| compound | symmetry | method | result |
|---|---|---|---|
| NdCr2Bi2PPt2 | P4/mmm | ML-r²SCAN | density 10.9 g/cm³ |
| Ga2TeS4 | I4/m | ML-r2SCAN+rVV10 and r2SCAN | hole polaron binding 49 meV |
| Ba2SrCaAl | P4/mmm | ML-r²SCAN | reflectance (650 nm) 59.6 % |
| C15H14FN3O4 | P21 | ML-HSE06 | estimated least direct gap with spin-orbit coupling 3.92 eV |